Rough figures, taken from calculations and perturbed at random.

For Sr2NBr (10-14) with a Sr2Ta2O7 (010) overlayer, we find the approximate r²SCAN+rVV10 with HSE06 band edges CBO (film − the substrate) to be -1.9 eV.
Here the CBO (film − the substrate) for Cm AlGa3N4(010) [wurtzite (11-20)] on Cmcm BaPdS2(010) is given by approximate r²SCAN+rVV10 with HSE06 band edges as 1.9 eV.
Next is R3m GeTe(11-20) on P21/m TiS3(001), where approximate r²SCAN+rVV10 with HSE06 band edges puts the CBO (film − the substrate) at about 0.4 eV.
Here the CBO (film − the substrate) for BAs (111)B with a PtS2 (0001) overlayer is given by approximate r²SCAN+rVV10 with HSE06 band edges as about -0.6 eV.
Approximate r²SCAN+rVV10 with HSE06 band edges | I-42d AgInSe2(110) on Fm-3m Na2Se(110) | CBO (film − the substrate) | -1.3 eV
Our approximate r²SCAN+rVV10 with HSE06 band edges estimate of the CBO (film − the substrate) for InI (010) with an AlGa3N4 (010) [wurtzite (11-20)] overlayer is about 1.05 eV.
Approximate r²SCAN+rVV10 with HSE06 band edges puts the CBO (film − the substrate) for YOF (0001) with a Cs2O (0001) overlayer at 0.2 eV.
For WS2 (0001) with a Ba4Sb2O (001) overlayer, the CBO (film − the substrate) expected from approximate r²SCAN+rVV10 with HSE06 band edges is 0.73 eV.
This section concerns Fm-3m NiO(100) on P-4m2 InGaAs2(001) [zincblende (100)], whose CBO (film − the substrate) in approximate r²SCAN+rVV10 with HSE06 band edges is about 1.73 eV.
According to approximate r²SCAN+rVV10 with HSE06 band edges, the CBO (film − the substrate) for rhombohedral Al2O3 (0001) with a Ge2Sb2Te5 (0001) overlayer equals about -5.4 eV.
In the case of PbSe (110) with a PbF2 (110) overlayer, the CBO (film − the substrate) from approximate r²SCAN+rVV10 with HSE06 band edges is 2.20 eV.
Q: What is the approximate r²SCAN+rVV10 with HSE06 band edges CBO (film − the substrate) for ZnFe2O4 (111) with a NiPS3 (001) overlayer? A: 0.35 eV.
The predicted CBO (film − the substrate) for ScAlCO (01-12) with a BaTe (100) overlayer, using approximate r²SCAN+rVV10 with HSE06 band edges, is -0.19 eV.
For the CBO (film − the substrate) of AgAlSe2 (101) with a Cu2ZnGeTe4 (100) overlayer, approximate r²SCAN+rVV10 with HSE06 band edges yields -0.96 eV.
Property: CBO (film − the substrate); system: Fm-3m BaS(100) on Fm-3m LiCl(100); approximate r²SCAN+rVV10 with HSE06 band edges value: about -2.6 eV.
The approximate r²SCAN+rVV10 with HSE06 band edges value of the CBO (film − the substrate) for Pnnm RuSb2(110) on P-4m2 CdZnTe2(100) [zincblende (110)] is -1.60 eV.
The approximate r²SCAN+rVV10 with HSE06 band edges prediction for the CBO (film − the substrate) of BaB2O4 (11-20) with a Cs2O (0001) overlayer is about -1.4 eV.
